Estimated by a model fitted to DFT

Formula & Functional & Remark & Work of separation W$_{sep}$ [J/m²] \\
\hline
Cmcm Pd3S(111) on Im-3m V(110) & ML-estimated r²SCAN+rVV10 & - & 4.24 \\
rhombohedral Y$_{2}$C(0001)/orthorhombic V$_{3}$B$_{4}$(001) interface & ML-estimated r²SCAN+rVV10 & - & 2.75 \\
orthorhombic HfTe$_{5}$(010)/monoclinic ZrMo$_{2}$O$_{8}$(20-1) interface & ML-estimated r²SCAN+rVV10 & this method failed a lab check: work of separation & 0.32 \\
P4/mcc NbTe4(100) on F-43m ScPdSb(110) & ML-estimated r²SCAN+rVV10 & this method failed a lab check: work of separation & 1.18 \\
cubic LiZn(110)/cubic Ir$_{3}$Ge$_{7}$(110) interface & ML-estimated r²SCAN+rVV10 & - & 2.44 \\
C2/c Pd5B2(100) on Pm-3m PrMg(110) & ML-estimated r²SCAN+rVV10 & - & 3.06 \\
tetragonal Nb$_{5}$Se$_{4}$(100)/cubic ScPt$_{3}$(110) interface & ML-estimated r²SCAN+rVV10 & - & 1.81 \\
cubic LiZn(100)/cubic ThO$_{2}$(110) interface & ML-estimated r²SCAN+rVV10 & this method failed a lab check: work of separation & 1.06 \\
cubic Ti$_{3}$AlC(100)/cubic ScNiSb(110) interface & ML-estimated r²SCAN+rVV10 & this method failed a lab check: work of separation & 2.41 \\
rhombohedral Zr$_{3}$O(0001)/trigonal TiTe$_{2}$(0001) interface & ML-estimated r²SCAN+rVV10 & - & 1.95 \\
F-43m InP(111)B on P-3m1 MgI2(0001) & ML-estimated r²SCAN+rVV10 & - & 0.2 \\
R-3m RbErS2(0001) on R-3m RbTmO2(0001) & ML-estimated r²SCAN+rVV10 & - & 0.53 \\